Formula  Space group  Method  Remark  Result
fcc Cu(100)/rhombohedral RbHoS2(10-11)  -  ML-r2SCAN+rVV10  this method failed a lab check  interfacial work of separation 0.68 J m-2
glassy silicon aluminum yttrium boron oxynitride (Si0.5Al0.22Y0.2B0.08O0.554N0.797)  -  ML-r2SCAN  a learned potential made the glass  static dielectric constant ε_0 10.6
monoclinic VSrKS4  P21/m  ML-r2SCAN+rVV10  -  effective mass (holes) 1.30 mₑ
triclinic AlLa2Ge6  P1  ML-r2SCAN  -  modulus of rigidity 39.1 GPa
V7TaC8  Fm-3m  ML-r2SCAN  -  average linear thermal expansivity at T = 300 K 7.2 10⁻⁶/K
orthorhombic Cu3O4  Pnnm  ML-PBEsol  -  ρ(300 K) 33.3 micro-ohm cm
monoclinic Au3Mg6Y2Ca (021)  Cm  ML-r2SCAN  -  specific surface energy 0.94 J m-2
InxGa1−xAs (x = 0.875)–InxGa1−xAs (x = 0.4375) heterointerface on a (001) GaSb substrate  -  ML-HSE06 + SOC  this method failed a lab check  barrier height for holes going from In0.875Ga0.125As to In0.4375Ga0.5625As -0.15 eV